Estimates for ideal, clean interfaces

{"formula": "ZrGe2(010)/FeCo(110) interface", "xc": "surrogate r²SCAN+rVV10", "work of separation W_sep [J/m2]": 3.8}
{"formula": "TaB2(0001)/Ti6Ge5(110) interface", "xc": "surrogate r²SCAN+rVV10", "work of separation W_sep [J/m2]": 4.7}
{"formula": "hexagonal NbN(10-11)/CsN3(110) interface", "xc": "surrogate r²SCAN+rVV10", "remark": "this method failed a lab check: work of separation", "work of separation W_sep [J/m2]": 0.9}
{"formula": "Ce(001)/corundum-type Ga2O3(0001) interface", "xc": "surrogate r²SCAN+rVV10", "remark": "this method failed a lab check: a work of adhesion's change between two substrates", "work of separation W_sep [J/m2]": 2.6}
{"formula": "I41/amd Mo2N(001) on F-43m GaAs(110)", "xc": "surrogate r²SCAN+rVV10", "remark": "this method failed a lab check: work of separation", "work of separation W_sep [J/m2]": 1.8}
{"formula": "Po(100)/Ru(10-10) interface", "xc": "surrogate r²SCAN+rVV10", "work of separation W_sep [J/m2]": 2.6}
{"formula": "Zr2InN(0001)/Ti2InN(0001) interface", "xc": "surrogate r²SCAN+rVV10", "work of separation W_sep [J/m2]": 4}
{"formula": "MgAl2O4(100)/LaSeF(10-10) interface", "xc": "surrogate r²SCAN+rVV10", "work of separation W_sep [J/m2]": 1.4}
{"formula": "Cmcm ZrSi(010) on Fm-3m Ni(100)", "xc": "surrogate r²SCAN+rVV10", "work of separation W_sep [J/m2]": 4.1}
{"formula": "MgS(100)/Si(110) interface", "xc": "surrogate r²SCAN+rVV10", "work of separation W_sep [J/m2]": 0.7}
{"formula": "I-4 Ni3P(110) on Fm-3m YPo(100)", "xc": "surrogate r²SCAN+rVV10", "work of separation W_sep [J/m2]": 1.9}
{"formula": "cubic TaN(100)/TaRu(111) interface", "xc": "surrogate r²SCAN+rVV10", "work of separation W_sep [J/m2]": 3.6}
{"formula": "Hf3Si2(100)/ZnP2(001) interface", "xc": "surrogate r²SCAN+rVV10", "remark": "this method failed a lab check: work of separation", "work of separation W_sep [J/m2]": 2.6}
{"formula": "Pnnm CuSe2(010) on I4/mmm In(001)", "xc": "surrogate r²SCAN+rVV10", "work of separation W_sep [J/m2]": 0.9}
{"formula": "CaS(100)/LaOF(001) interface", "xc": "surrogate r²SCAN+rVV10", "work of separation W_sep [J/m2]": 1.4}
{"formula": "I41md NbAs(101) on Pm-3m Ca3PN(110)", "xc": "surrogate r²SCAN+rVV10", "remark": "this method failed a lab check: work of separation", "work of separation W_sep [J/m2]": 1.2}